These calculated values have been blurred a little, so none is exact

Within approximate HSE06, the zinc–niobium complex ($\mathrm{Zn_{Sn}}$–$\mathrm{Nb_{Sn}}$) in rutile tin dioxide is found to have a pair binding energy for $\mathrm{Nb_{Sn}}^{+}$ + $\mathrm{Zn_{Sn}}^{0}$ → ($\mathrm{Nb_{Sn}}$-$\mathrm{Zn_{Sn}}$)$^{+}$ (> 0 is attractive) of 0.97 eV.